Surrogate-model predictions

estimated r2SCAN+rVV10 gives As (0001) [R-3m] deposited on RbO (011) [Immm] (remark: this method failed a lab check: work of separation) an ideal work of separation of 0.3 J/m². estimated r2SCAN+rVV10 predicts that P4/mmm MnGa(001) on Fm-3m Yb(100) has an ideal work of separation of 2.3 J/m². estimated r2SCAN+rVV10 predicts that TiAlN2 (001) [P4/mmm] [rock salt (100)] deposited on PdSe2 (001) [Pbca] (remark: this method failed a lab check: work of separation) has an ideal work of separation of 1.7 J/m². estimated r2SCAN+rVV10 predicts that Pb(001) on Nb2O5(100) (B-type pentoxide structure) (remark: this method failed a lab check: a work of adhesion's change between two substrates) has an ideal work of separation of 0.5 J/m². estimated r2SCAN+rVV10 gives LiI (100) [Fm-3m] deposited on PtP2 (100) [Pa-3] an ideal work of separation of 0.6 J/m². estimated r2SCAN+rVV10 predicts that WSi2 (001) [I4/mmm] deposited on TiIr3 (100) [Pm-3m] has an ideal work of separation of 5.4 J/m². estimated r2SCAN+rVV10 gives MoSi2 (001) [I4/mmm] deposited on YB4 (001) [P4/mbm] an ideal work of separation of 3.1 J/m². estimated r2SCAN+rVV10 gives LuIr2 (111) [Fd-3m] deposited on Cu3Al (100) [Pmmn] an ideal work of separation of 3.9 J/m². estimated r2SCAN+rVV10 predicts that HfO2 (100) [P4_2/nmc] deposited on LaN (100) [Fm-3m] has an ideal work of separation of 1.1 J/m². estimated r2SCAN+rVV10 predicts that SrTiO3 (110) [Pm-3m] deposited on Bi2SiO5 (110) [Cmc2_1] has an ideal work of separation of 1.2 J/m². estimated r2SCAN+rVV10 gives P-6m2 WC(10-11) on P63/mcm Zr5Al3C(10-10) an ideal work of separation of 4 J/m². estimated r2SCAN+rVV10 predicts that Cu (111) on top of Al2SiO5 (001) (andalusite structure) (remark: this method failed a lab check: a work of adhesion's change between two substrates) has an ideal work of separation of 0.8 J/m².